Estimates, from a fitted model

Each compound, then its ML-estimated Debye temperature [K]
Ba3Cr2(SiO4)3 is 456
SrSn7P10 is 288
Dy₂IrGe₂ is 292
Ba0.85Co0.4Ir3.6As12 is 311
P₈Se₃ is 213
Ce2V3Ge5 is 321